Estimated by a model fitted to DFT

GaSb (F4̄3m, cubic), calcium–vacancy pair moving on the gallium sublattice, zinc-blende, 2- charge state
functional: ML-estimated r2SCAN meta-GGA
migration barrier: 1.96 eV

sphalerite-type CdTe, complex formed by an interstitial hydrogen atom and a substitutional zinc impurity at the cadmium site
functional: ML-estimated HSE06 hybrid DFT
remark: shallow levels aren't counted
(−/+) level relative to the valence band maximum: 1.4 eV

Y₂O₃ (Ia3̄, cubic), tungsten–vacancy pair moving on the yttrium sublattice, bixbyite, neutral charge state
functional: ML-predicted HSE06 hybrid DFT
migration barrier: 3.3 eV

HfZrO₄ (Pc, monoclinic), complex formed by a substitutional zinc impurity at the zirconium site and a substitutional germanium impurity at the hafnium site, ordered alloy
functional: ML-estimated HSE06 hybrid DFT
binding energy of the complex (Ge_Hf⁺ + Zn_Zr⁺ ⇌ (Ge_Hf–Zn_Zr)²⁺, > 0 is attractive): 0.46 eV